Within ML-r2SCAN+rVV10, the orthorhombic SmInO₃ (121) surface (remark: 4f levels left out) is found to have an ionization potential of 6.27 eV.

Within ML-DFT (r2SCAN), the (22-1) surface of Zn3GeF8 (Cm) is found to have an ionization potential of 7.46 eV.

Within ML-r2SCAN+D4, the TlAgSnF₆ (11-20) surface (P312, #149) is found to have an ionization potential of 7.01 eV.

Within ML-DFT (r2SCAN), the (01-3) surface of PdTeICl (P-1) is found to have an ionization potential of 6.13 eV.

the RbNb₃Cr₂O₁₄ (0001) surface (R-3m, #166) was studied in ML-DFT (r2SCAN), where its ionization potential equals 6.42 eV.

the K₂AsP (101) surface (P2₁2₁2₁, #19) was studied in ML-r2SCAN+rVV10, where its ionization potential equals 2.03 eV.

the K₂RbAg₉Se₆ (11-20) surface (R3m, #160) was studied in ML-r2SCAN+rVV10, where its ionization potential equals 4.69 eV.

Within ML-r2SCAN+U+rVV10, the Mg₅O₂(PO₄)₂ (111) surface (P-1, #2) is found to have an ionization potential of 6.29 eV.

the Ba₈SnGe₃O₁₆ (011) surface (P1, #1) was studied in ML-DFT (r2SCAN), where its ionization potential equals 4.28 eV.

Within ML-DFT (r2SCAN), the Sn₄GeSbCl (001) surface (F222, #22) is found to have an ionization potential of 4.96 eV.

Within ML-DFT (r2SCAN), the Be₄BAsSe₄ (110) surface (Cmc2₁, #36) is found to have an ionization potential of 5.72 eV.

Within ML-DFT (r2SCAN), the LiPbInO₄ (010) surface (Imma, #74) is found to have an ionization potential of 6.50 eV.

the germanium carbide (11-20) surface (P6₃mc, #186) was studied in ML-DFT (r2SCAN), where its ionization potential equals 5.53 eV.

Within ML-DFT (r2SCAN), the KCuZrSe₃ (010) surface (Cmcm, #63) is found to have an ionization potential of 2.16 eV.

Within ML-DFT (r2SCAN), the CaHgO₂ (100) surface (I4₁/amd, #141) is found to have an ionization potential of 4.83 eV.

Within ML-DFT (r2SCAN), the Zn₃Au₂O₆ (101) surface (Cccm, #66) is found to have an ionization potential of 6.17 eV.